Surrogate-model predictions

{"formula": "ferroelectric orthorhombic HfO2", "case": "defect pair of an interstitial N atom and Te at the O position (N(i)–Te(O))", "xc": "surrogate HSE06", "remark": "shallow levels aren't counted", "(-1/-3) defect level above the top of the valence band [eV]": 5.66}
{"formula": "beta-Ga2O3", "sg": "C2/m", "case": "La on Ga's site next to Si on Ga's site", "xc": "ML-estimated HSE06", "remark": "shallow levels aren't counted", "(+2/+1) defect level above the top of the valence band [eV]": 0.33}
{"formula": "monoclinic ZrO2", "case": "Se(i) migration, q=0", "xc": "surrogate r2SCAN", "migration barrier [eV]": 1.97}
{"formula": "C", "sg": "Fd-3m", "case": "defect pair of a substitutional vanadium impurity and a substitutional S impurity", "xc": "ML-predicted HSE06", "binding energy (isolated defects minus complex) for EF at the CBM [eV]": 1.81}
{"formula": "zinc-blende Si0.5Ge0.5", "sg": "F-43m", "case": "defect pair of Pt at the Si position and B at the Si position (PtSi–BSi), ordered alloy structure", "xc": "ML-estimated HSE06", "binding energy (isolated defects minus complex) for neutral pair from neutral constituents [eV]": 0.47}
{"formula": "zinc-blende InP", "case": "defect pair of an interstitial Mn atom and C at the P position (Mn(i)–C(P))", "xc": "ML-HSE06", "remark": "shallow levels aren't counted", "(+1/0) defect level below the bottom of the conduction band [eV]": 0.5}
{"formula": "3C-SiC", "sg": "F-43m", "case": "defect pair of a C vacancy defect and vanadium at the Si position", "xc": "ML-HSE06", "binding energy (isolated defects minus complex) for neutral pair from neutral constituents [eV]": 2.37}
{"formula": "diamond cubic Si", "sg": "Fd-3m", "case": "defect pair of an interstitial Na atom and a substitutional P impurity (Na(i)–P(Si))", "xc": "ML-predicted HSE06", "remark": "shallow levels aren't counted", "(+2/0) defect level above the top of the valence band [eV]": 0.84}
{"formula": "cubic yttria", "case": "complex of a F-on-O substitution and a Mn-on-Y substitution", "xc": "surrogate HSE06", "remark": "shallow levels aren't counted", "(+3/+2) defect level above the top of the valence band [eV]": 0.22}
{"formula": "InGaZnO4", "sg": "P2/m", "case": "defect pair of an O vacancy defect and Sr at the Ga position (VO–SrGa), ordered alloy structure", "xc": "ML-estimated HSE06", "binding energy (isolated defects minus complex) for (Sr(Ga)-Vac(O))^{•} from Sr(Ga)′ + Vac(O)^{••} [eV]": 1.36}
{"formula": "wurtzite AlN", "case": "defect pair of W at the Al position and Cl at the N position (WAl–ClN)", "xc": "ML-predicted HSE06", "binding energy (isolated defects minus complex) for (Cl(N)-W(Al))^{•••} from Cl(N)^{••} + W(Al)^{•} [eV]": -0.78}
{"formula": "α-Al2O3", "sg": "R-3c", "case": "defect pair of an O vacancy defect and Ta at the Al position (VO–TaAl)", "xc": "estimated HSE06", "remark": "shallow levels aren't counted", "(-3/-4) defect level below the bottom of the conduction band [eV]": 0.2}
{"formula": "hafnon (HfSiO4)", "case": "defect pair of Zr at the Hf position and Sb at the Si position (ZrHf–SbSi)", "xc": "surrogate HSE06", "binding energy (isolated defects minus complex) for neutral pair from neutral constituents [eV]": 0.21}
{"formula": "HfZrO4", "sg": "Pc", "case": "O on Zr's site next to Ta on Hf's site, an ordered alloy", "xc": "ML-estimated HSE06", "remark": "shallow levels aren't counted", "(-2/-3) defect level below the bottom of the conduction band [eV]": 1.55}
{"formula": "bixbyite In2O3", "case": "defect pair of an interstitial Cu atom and N at the O position (Cu(i)–N(O))", "xc": "ML-estimated HSE06", "remark": "shallow levels aren't counted", "(+4/+2) defect level above the top of the valence band [eV]": 0.75}
{"formula": "beta-Si3N4", "sg": "P63/m", "case": "vacancy of N next to interstitial Li", "xc": "estimated HSE06", "remark": "shallow levels aren't counted", "(0/-1) defect level above the top of the valence band [eV]": 3.89}